Estimates from a network trained on simulations for known or invented materials.

ScTa3Ga9BPt3 in #155, (11-20) face by ML-r2SCAN+rVV10 => γ_surf 1.77 J/m2
TiAg3 in #59, (100) face by ML-r2SCAN meta-GGA => γ_surf 1.28 J/m2
Zr2Ga6Sn7Se24 in #12, (20-1) face by ML-r2SCAN+rVV10 => γ_surf 0.21 J/m2
Hf3Ta2Si3 in #193, (10-12) face by ML-r2SCAN meta-GGA => γ_surf 2.36 J/m2
FeMnP in #189, (10-10) face by ML-r2SCAN meta-GGA => γ_surf 1.82 J/m2
ponomarevite (K4Cu4OCl10), (31-1) face by ML-r2SCAN+rVV10 => γ_surf 0.24 J/m2
BaAc2O4 in #227, (100) face by ML-r2SCAN meta-GGA => γ_surf 0.71 J/m2
BaIr4Nb12 in #204, (301) face by ML-r2SCAN+rVV10 => γ_surf 2.44 J/m2